Estimates, from a fitted model

Columns: ML-estimated band gap [eV]; ML-estimated static dielectric constant; ML-estimated coefficient of thermal conductivity [W/(m K)]; ML-estimated enthalpy of formation from the elements [eV/atom]
CdCr₁.₉₅Er₀.₀₅S₄ is 1.61 11 4.05 -0.92
Lu₀.₆Ho₀.₄MnO₃ is 1.11 18 2.73 -2.99
S₁.₉₄WO₀.₀₆ is 2.09 11 82 -0.89
B₅Sr₁.₉₂Ca₀.₀₈BrO₉ is 6.19 7.6 2.39 -2.87
Cd0.5Mg0.5H2 is 3.72 13 2.55 -0.02
CaB2S4 is 3.64 10 3.45 -1.05
Te₀.₈Li₀.₂ is 0.53 39 2.43 -0.30
Li2Se0.51S0.49MoO6 is 3.88 7.4 1.60 -1.95